Estimates from a network trained on simulations for known or invented materials.

compound; theory; valence offset (film less substrate) [eV]
P-3m1 SrMg2As2(10-11) on Fd-3m MgIn2S4(100); ML-r2SCAN+rVV10 with HSE06 band edges; 1.98